ML-HSE06 + SOC predicts that In0.1875Al0.8125N/In0.25Al0.125Ga0.625N on Al0.1875Ga0.8125N(0001) has an estimated band gap of the first layer of 3.75 eV.
ML-r2SCAN+rVV10 shifted to the HSE06 gap gives Cs2KPaS4 [P2/m] a real part of the complex refractive index at 589 nm of 2.22.
ML-DFT-HSE06 predicts that BaCaH4F8 [Fddd] has an estimated minimum direct band gap of 9.52 eV.
ML-r2SCAN+rVV10 gives BiLa3Te3S3 [Cm] an energy difference between the first and second conduction bands of 0.45 eV.
ML-r2SCAN shifted to the HSE06 gap gives Fr8SeSO12 [P-1] an Abbe number of 41.6.
ML-DFT-HSE06 gives the (11-1) CaMoO4 surface [P2/c] (from the bulk band edges) an electron affinity (EA) of 4.36 eV.
ML-DFT-r2SCAN predicts that SnSiS4 [I-4] has an electronic polarisability of 20.3 Å³ per formula unit.
ML-DFT-r2SCAN predicts that Mg4AlSi7 [I-4m2] has a Pugh ratio (K/G) of 2.35.
ML-DFT-r2SCAN predicts that Cu3SeSO9 [P1] has a vibrational free energy F_vib at T = 298 K of 49 meV/atom.
ML-DFT-r2SCAN predicts that BaLa12UIn7Pd6 [R-3m] has a hyperbolic bandwidth of 0.000 eV.
ML-DFT-r2SCAN predicts that Ca2ScSbO6 [P21/m] has an estimated Eg (with SOC) of 3.67 eV.
ML-r2SCAN+U gives MnB4O7 [P21/m] a vibrational free energy F_vib at T = 200 K of 117.9 meV/atom.
ML-r2SCAN with HSE06's shift gives Nb19.2Bi8.2Ge4.1O68.5 glass (remark: a learned potential made the glass; this method failed a lab check) a RI at 633 nm of 2.175.
ML-DFT-r2SCAN gives Bi2Ti3Se [Pm] a stiffness coefficient c33 of 116 GPa.
ML-r2SCAN+rVV10 gives TaMoTe4 [Pmn21] a spectral position of the reflectivity minimum of 576 nm.
ML-DFT-r2SCAN predicts that Hg5F [Cmmm] has a R(450 nm) of 51.6 %.
ML-DFT-r2SCAN gives Hf8NiCu3 [P4/mmm] a Fermi-level density of states of 0.526 per eV per atom.
ML-r2SCAN+rVV10 predicts that C5H12AlCl2O11P2 [C2/m] has an energy spacing of the two uppermost valence bands of 0.033 eV.
ML-r2SCAN+rVV10 gives NO2 [Pc] an E_coh of 3.67 eV atom⁻¹.
ML-DFT-r2SCAN gives Sc2Ni2CP2 [C2/m] a stiffness coefficient c44 of 85.7 GPa.
ML-DFT-r2SCAN gives Sr2Au4AsGe3 [P-4m2] a modulus of hydrostatic compression of 81 GPa.
ML-DFT-r2SCAN predicts that Cs7LuTi3F22 [P63mc] has a largest shear component of the piezoelectric strain tensor of 3.5 pC/N.
ML-DFT-r2SCAN predicts that Zn2Mn3Bi [R-3m] has a mean imaginary part of the interband dielectric function from 800 to 2500 nm of 44.5.
ML-r2SCAN+rVV10 shifted to the HSE06 gap gives NaSr2AcTe4 [P2/m] a long-wavelength refractive index of 2.42.
ML-r2SCAN+rVV10 gives PdAs2S6 [Pmna] a density ρ of 3.55 g cm⁻³.
ML-DFT-r2SCAN predicts that YNi3Al9 [R32] has an ε2^inter(0.5 eV) of 16.0.
ML-r2SCAN+U predicts that NaLiNd2Co2W2O12 [C2/m] (evaluated at temperature T = 300 K) has a lattice thermal diffusivity αL of 1.01 mm²/s.
ML-r2SCAN+rVV10 gives Sn5SbSe4 [I4/m] a ħω_p,min of 3.12 eV.
ML-DFT-r2SCAN predicts that Sc6Ir2Al [Immm] has a R(550 nm) of 52.8 %.
ML-r2SCAN+U gives RaV4O8 [C2/m] a minimum lattice thermal conductivity of 0.99 W/m·K.
ML-DFT-r2SCAN predicts that the (111) CeMn2Sb surface [Fm-3m] has an azimuthally averaged tensile surface stress of 0.74 N/m.
ML-DFT-r2SCAN gives Ti2IrBi2 [I4/mmm] an imaginary part of the relative permittivity at 633 nm of 23.0.